Learned estimates of DFT results (not simulated directly)

ML-r2SCAN meta-GGA run on MnRh5P3 (P2_1/m, no. 11), Rh–Mn exchange defect, charge: 0 finished: formation energy of a close antisite pair = 1.11 eV
ML-r2SCAN meta-GGA run on Co8RhS8 (Fm-3m), Co and Rh on each other's sites, charge: 0 finished: formation energy of a close antisite pair = 0.79 eV